Machine-learning estimates, not calculations

crystal; symmetry; system; theory; result
diamond cubic Si; Fd-3m; Br on Si's site next to P on Si's site; estimated HSE06; binding energy for (Br_Si-P_Si)[+] from Br_Si[0] + P_Si[+] (energy released on pairing) 0.9 eV
sinoite (disilicon dinitride oxide); -; defect pair of a missing Si atom and I incorporated on the O sublattice; surrogate HSE06; binding energy for neutral pair from neutral constituents (energy released on pairing) 8.64 eV
rutile TiO2; P42/mnm; interstitial Fe next to interstitial Ni; ML-predicted HSE06; binding energy for (Fe_i-Ni_i)[5+] from Fe_i[3+] + Ni_i[2+] (energy released on pairing) -0.18 eV
low quartz (silica); -; defect pair of the K interstitial and Na incorporated on the Si sublattice; estimated HSE06; binding energy for (Na_Si-K_i)[0] from Na_Si[-] + K_i[+] (energy released on pairing) 2.65 eV